Output of a DFT surrogate for known or invented materials.

According to ML-DFT-r2SCAN, C₁₈H₁₄BrN [P1] has a static relative permittivity of 3.77.
At the ML-r2SCAN+U, with HSE06's ε∞ level, Cu₂Gd₂LaO₁₀SrTa [P1̄] shows a static relative permittivity of 29.0.
According to ML-r2SCAN+U, with HSE06's ε∞, Mn₃O₁₀Zn [P1] has a static relative permittivity of 9.5.
According to ML-HSE06+D3, AsFSSnTe [C2/m] has a static relative permittivity of 45.4.